Estimates, from a fitted model

# ML-estimated work function [electron-volts]; ML-estimated room-temperature thermal conductivity [W/m·K]; ML-estimated Debye temperature [kelvins]; ML-estimated energy of formation [eV/atom]; ML-estimated bulk modulus K [GPa]
La0.51Sr0.49O6 5.1 1.03 257 -0.96 32
Sr0.1GeZn0.9N2 (space group R-3m) 5.2 9.7 535 -0.38 160
NdP6 4.0 3.54 346 -0.57 53
Zn0.71Sn1.29N2 4.7 18.3 438 -0.08 130
GeMn3S8Sn2 5.1 1.26 251 -0.70 38
Rb2DyCl5 (space group Pnma) 4.1 0.79 171 -2.48 17
CsFe2P2 1.6 4.31 325 -0.57 48
BaMnO2 3.0 2.36 312 -2.49 80
Bi1.75Sb0.25Te1.9Se1.1 5.1 0.81 168 -0.21 41
EuV4 3.4 8.3 246 0.06 80
ZrS1.26Se0.74 5.3 6.5 249 -1.68 38
As2S6Sn 5.1 2.24 209 -0.25 19
rhombohedral Sr0.53La0.47MnO3 (space group R-3c) 4.8 10.9 491 -2.75 160
B6Sc 5.2 51 813 -0.41 170
Sr0.91La2.09Mn2O7 3.8 3.56 432 -3.05 140
FOPr 4.2 4.90 385 -4.16 120
CaCl3NO6Zr 5.4 1.29 257 -1.65 26
SmY2 2.9 8.8 196 -0.05 40
cubic Gd0.05Sr0.95B6 (space group Pm-3m) 3.1 20.9 767 -0.48 160
F10Ni15O34Te12 5.5 2.32 372 -1.43 80
La0.9Ca0.1B6 2.7 79 759 -0.53 170
Au0.3Ni0.7 4.9 63 295 0.01 180
Ta0.95Nb0.05C0.96 4.1 51 599 -0.74 340
AlS4Ta 5.6 2.65 268 -1.15 39